# Estimates from a network trained on simulations for possibly hypothetical materials (not calculations)

zinc tin sulfide (ZnSnS₃) (R3c), Cu_Sn by ML-DD-RSH-CAM (remark: further charges may be stable) => donor ionization energy (+1/0) 1.41 eV
Mo-Cr-Ni-Ir compound MoCrNiIr (Pmmm) by ML-r2SCAN meta-GGA => ΔHf (incl. SOC) -0.10 eV/atom